# A fitted model's guesses for possibly hypothetical materials (not first-principles results)

Formula	Theory	Remark	Electron barrier [eV]
Pd (111)–monolayer MoSe₂ interface	ML-r²SCAN+rVV10 with HSE06 band edges	this method failed a lab check	1.01